Estimates, from a fitted model

ML-estimated average atomic volume [Å³/atom]
In5C2O 17.96
Pc K3EuSe3O12 16.32
KHo2V3O11 14.73
Mg2SmRh 21.6
Cu3F12H24Li2O12 8.78
Cd9H7ICl2O 18.52
Rb2AgNdB2O6 15.53
Ca3H10C2NO7 9.62
R-3m Ag4Sr3BaF12 15.99
PtSnRh2 15.36
NaZn5Br9O4 25.9
Zn4FeLa3O10 12.70
CeP2CO6F6 14.27
Sr2B5O9F 11.08
CsGdTe2H2O9 14.11
P63/mmc GdNi2Sn 17.63
Eu3CrGaH9Cl3 14.85
Sr4B2N4O 16.13
Pbcm SbAs3O4Br6 25.3
C2/m Dy7Te2Pd2 26.6
KAlBAs2HO9 11.90
Ga2FeCo2CuSe8 20.8
Na2In4PdC4 19.02
Pnnm CrAs2 16.29
SmSiNi 18.78
BH4Si3S2I 19.08
P42/mnm SrLa2Al2O7 12.06
Ba2Ti2ZnSe6O 25.4
Fd-3m SrGe2S5 24.1
SrP2H7C2NO6 10.23
P4/mbm BaLa2PdO5 15.44
CaIBr (calcium bromide iodide) 36.8